formula & space group & method & result \\
\hline
Er3Ni3Cu & #63 & ML-r2SCAN & Drude plasma energy ħΩ_p 3.18 eV \\
ScHfSi2 & P-4m2 & ML-r2SCAN & r2SCAN plasma frequency 3.78 eV \\
Y2Pt6Ge & #164 & ML-r2SCAN & Drude plasma energy ħΩ_p 3.95 eV \\
Nb2Ni2Si3 & #63 & ML-r2SCAN & Drude plasma energy ħΩ_p 2.38 eV \\
Rb12InSnS8 & #10 & ML-r2SCAN+rVV10 & Drude plasma energy ħΩ_p 0.30 eV \\
Ba6CuAg2Au24 & Immm & ML-r2SCAN & r2SCAN plasma frequency 3.64 eV \\
Cu5Ni6Pd4C10 & #140 & ML-r2SCAN & r2SCAN plasma frequency 3.02 eV \\
ordered SrSn0.5Si0.5 & #38 & ML-r2SCAN & Drude plasma energy ħΩ_p 2.35 eV \\
Co5In & #12 & ML-r2SCAN & Drude plasma energy ħΩ_p 5.67 eV \\
Ba3Mg16Zn9In8 & #63 & ML-r2SCAN & Drude plasma energy ħΩ_p 2.77 eV \\
Sc3Sn3Al & #63 & ML-r2SCAN & r2SCAN plasma frequency 2.84 eV \\
MnSbTeRh2N4 & Cm & ML-r2SCAN & Drude plasma energy ħΩ_p 2.44 eV \\
CuAg3Al6 & Pnnm & ML-r2SCAN & Drude plasma energy ħΩ_p 5.45 eV \\
Ca3Cu4Zn7 & C2/m & ML-r2SCAN & Drude plasma energy ħΩ_p 4.75 eV \\
Li3NiRh5Cu & #8 & ML-r2SCAN, from the Fermi surface & average plasma frequency 4.59 eV \\
Ba2Cd6Sn3 & #189 & ML-r2SCAN & r2SCAN plasma frequency 2.32 eV \\
CaSn2Bi2 & #166 & ML-r2SCAN+rVV10 & Drude plasma energy ħΩ_p 1.26 eV \\
LaRh12Te6 & #166 & ML-r2SCAN & Drude plasma energy ħΩ_p 2.30 eV \\
Pd8Si2Sb & #12 & ML-r2SCAN & Drude plasma energy ħΩ_p 4.74 eV \\
CuAg3Zn6 & #11 & ML-r2SCAN & Drude plasma energy ħΩ_p 7.64 eV \\
Ba3Hf2CuSi2Rh9 & #12 & ML-r2SCAN & Drude plasma energy ħΩ_p 2.73 eV \\
Sb3TiRh2 & P4mm & ML-r2SCAN & Drude plasma energy ħΩ_p 3.38 eV \\
AuNi2O4 & R-3m & ML-r2SCAN+U & Drude plasma energy ħΩ_p 2.43 eV \\
Sc5InB8 & #166 & ML-r2SCAN & r2SCAN plasma frequency 3.49 eV \\
Mg11Ga & #35 & ML-r2SCAN & Drude plasma energy ħΩ_p 5.68 eV \\
Li2CoIrP2 & #2 & ML-r2SCAN & Drude plasma energy ħΩ_p 2.67 eV \\
Sc4GaSnN & #8 & ML-r2SCAN & Drude plasma energy ħΩ_p 1.24 eV \\
CaPdIn2 & Immm & ML-r2SCAN & Drude plasma energy ħΩ_p 4.71 eV \\
ordered In0.5Al2.5Pt & #71 & ML-r2SCAN & Drude plasma energy ħΩ_p 5.67 eV \\
GaAg4Sn13Ge2 & #2 & ML-r2SCAN & Drude plasma energy ħΩ_p 3.63 eV \\
La3P2S & #71 & ML-r2SCAN+rVV10 & Drude plasma energy ħΩ_p 3.83 eV \\
CaPd4Ga8 & #139 & ML-r2SCAN & Drude plasma energy ħΩ_p 4.76 eV \\